{"compound": "(11-2) KNdO8S2 surface", "space_group": "P21/c, no. 14", "system": "from the bulk band edges", "method": "ML-hybrid DFT (HSE06)", "remark": "4f levels left out", "IP [eV]": 8.85}
{"compound": "(010) Cr5Mn5NbO20W2 surface", "space_group": "Pmn21, no. 31", "system": "from the bulk band edges", "method": "ML-r2SCAN+U", "IP [eV]": 4.98}
{"compound": "(100) AlN12Sc4Y7 surface", "space_group": "Pm, no. 6", "system": "from the bulk band edges", "method": "ML-DFT (r2SCAN)", "IP [eV]": 3.40}
{"compound": "(111) Bi12O20Os surface", "space_group": "I23, no. 197", "system": "from the bulk band edges", "method": "ML-hybrid DFT (HSE06)", "IP [eV]": 4.53}
{"compound": "(100) Er2Fe4O9 surface", "space_group": "Pbam, no. 55", "system": "from the bulk band edges", "method": "ML-hybrid DFT (HSE06)", "remark": "4f levels left out", "IP [eV]": 6.15}
{"compound": "(001) Ba3Ga2Se6 surface", "space_group": "C2/c, no. 15", "system": "from the bulk band edges", "method": "ML-hybrid DFT (HSE06)", "IP [eV]": 5.28}
{"compound": "(010) MgN4O12V2 surface", "space_group": "P21/c, no. 14", "system": "from the bulk band edges", "method": "ML-hybrid DFT (HSE06)", "IP [eV]": 8.30}
{"compound": "(011) Mg2S5 surface", "space_group": "P212121, no. 19", "system": "from the bulk band edges", "method": "ML-r2SCAN+rVV10", "IP [eV]": 5.76}
{"compound": "La4Y2Hf3O15", "space_group": "C2/c", "system": "(001) surface, from the bulk band edges", "method": "ML-hybrid DFT (HSE06)", "IP [eV]": 6.26}
{"compound": "(01-12) AgRhS2 surface", "space_group": "R-3m, no. 166", "system": "from the bulk band edges", "method": "ML-DFT (r2SCAN)", "IP [eV]": 5.66}
{"compound": "(101) Na7O8PZr surface", "space_group": "I-4, no. 82", "system": "from the bulk band edges", "method": "ML-DFT (r2SCAN)", "IP [eV]": 4.09}
{"compound": "(001) Ba3InP3 surface", "space_group": "Cmcm, no. 63", "system": "from the bulk band edges", "method": "ML-hybrid DFT (HSE06)", "IP [eV]": 3.34}
{"compound": "(100) AsCoTe surface", "space_group": "Pbca, no. 61", "system": "from the bulk band edges", "method": "ML-DFT (r2SCAN)", "IP [eV]": 5.03}
{"compound": "(110) AlLi5Mg2P4 surface", "space_group": "I-42m, no. 121", "system": "from the bulk band edges", "method": "ML-hybrid DFT (HSE06)", "IP [eV]": 4.68}
{"compound": "(130) FeFr2Se2 surface", "space_group": "Ibam, no. 72", "system": "from the bulk band edges", "method": "ML-hybrid DFT (HSE06)", "IP [eV]": 2.87}
{"compound": "(123) Ba3S2Se surface", "space_group": "Immm, no. 71", "system": "from the bulk band edges", "method": "ML-r2SCAN+rVV10", "IP [eV]": 4.61}
{"compound": "NaBiS2 (sodium bismuth sulfide)", "space_group": "Fd-3m, no. 227", "system": "(100) surface plane, from the bulk band edges", "method": "ML-hybrid DFT (HSE06)", "IP [eV]": 5.33}
{"compound": "(010) IrSbTe surface", "space_group": "P21/c, no. 14", "system": "from the bulk band edges", "method": "ML-hybrid DFT (HSE06)", "IP [eV]": 5.36}
{"compound": "(01-1) Hf3MoO12Pu2 surface", "space_group": "P-1, no. 2", "system": "from the bulk band edges", "method": "ML-hybrid DFT (HSE06)", "IP [eV]": 6.09}
{"compound": "SO2", "space_group": "P42/mbc", "system": "(110) surface, from the bulk band edges", "method": "ML-r2SCAN+rVV10", "IP [eV]": 8.00}
{"compound": "(001) B2CeClO4 surface", "space_group": "P-1, no. 2", "system": "from the bulk band edges", "method": "ML-hybrid DFT (HSE06)", "IP [eV]": 7.61}
{"compound": "(011) O13Ta2Te4 surface", "space_group": "Pc, no. 7", "system": "from the bulk band edges", "method": "ML-hybrid DFT (HSE06)", "IP [eV]": 7.79}
{"compound": "(110) N2RuS2Sc2 surface", "space_group": "P-1, no. 2", "system": "from the bulk band edges", "method": "ML-r2SCAN+rVV10", "IP [eV]": 5.00}
{"compound": "Cs2WO2Cl4", "space_group": "Imm2", "system": "(101) surface, from the bulk band edges", "method": "ML-DFT (r2SCAN)", "IP [eV]": 6.82}